Values estimated by a neural network for possibly hypothetical materials (not first-principles results)

1. PbCl<sub>2</sub>(001) on an AuBr(001) substrate: ML-r2SCAN+rVV10 (remark: this method failed a lab check) work per unit area to separate the interface into two free surfaces 0.22 J m-2
2. Rb<sub>2</sub>HgO<sub>2</sub>(001) on a CoAl<sub>2</sub>O<sub>4</sub>(100) substrate: ML-r2SCAN+rVV10 (remark: this method failed a lab check) work per unit area to separate the interface into two free surfaces 1.03 J m-2
3. cubic C(110) on a TiPtSn(100) substrate: ML-r2SCAN+rVV10 (remark: this method failed a lab check) work per unit area to separate the interface into two free surfaces 3.34 J m-2
4. CeO<sub>2</sub>(110) on a Ti<sub>3</sub>Al(0001) substrate, lattice match 3: ML-r2SCAN+rVV10 (remark: this method failed a lab check) work per unit area to separate the interface into two free surfaces 3.45 J m-2
5. PtCoO<sub>2</sub>(0001) on a CaS(100) substrate: ML-r2SCAN+rVV10 (remark: this method failed a lab check) work per unit area to separate the interface into two free surfaces 2.15 J m-2
6. Ti(10-11) on a SrAs(10-10) substrate: ML-r2SCAN+rVV10 (remark: this method failed a lab check) work per unit area to separate the interface into two free surfaces 2.36 J m-2
7. I-43d Sc4C3(100) on P-3m1 SrMg2Bi2(0001): ML-r2SCAN+rVV10 (remark: this method failed a lab check) work per unit area to separate the interface into two free surfaces 1.65 J m-2
8. CuAlSe<sub>2</sub>(101) on a RuSb<sub>2</sub>(010) substrate: ML-r2SCAN+rVV10 (remark: this method failed a lab check) work per unit area to separate the interface into two free surfaces 0.64 J m-2
9. SrSn(010) on a tetragonal YSi<sub>2</sub>(001) substrate: ML-r2SCAN+rVV10 (remark: this method failed a lab check) work per unit area to separate the interface into two free surfaces 1.08 J m-2
10. Zn(0001) on a NdZn(110) substrate: ML-r2SCAN+rVV10 (remark: this method failed a lab check) work per unit area to separate the interface into two free surfaces 2.01 J m-2
11. R-3 MgTiO3(10-14) on P-6m2 TaN(10-11): ML-r2SCAN+rVV10 (remark: this method failed a lab check) work per unit area to separate the interface into two free surfaces 2.86 J m-2
12. Sr<sub>2</sub>ZnN<sub>2</sub>(110) on a CuGaO<sub>2</sub>(11-20) substrate: ML-r2SCAN+rVV10 (remark: this method failed a lab check) work per unit area to separate the interface into two free surfaces 1.58 J m-2
13. P-3m1 La2O3(0001) on P63/mmc AgAlO2(10-10): ML-r2SCAN+rVV10 (remark: this method failed a lab check) work per unit area to separate the interface into two free surfaces 0.86 J m-2
14. Fm-3m Ac(100) on Fm-3m VN(100): ML-r2SCAN+rVV10 (remark: this method failed a lab check) work per unit area to separate the interface into two free surfaces 1.75 J m-2
15. Rb<sub>3</sub>AuO(110) on a MgS(100) substrate: ML-r2SCAN+rVV10 (remark: this method failed a lab check) work per unit area to separate the interface into two free surfaces 0.21 J m-2
16. I4/mmm Y2BiO2(101) on Fd-3m Si(100), fit 2: ML-r2SCAN+rVV10 (remark: this method failed a lab check) work per unit area to separate the interface into two free surfaces 1.60 J m-2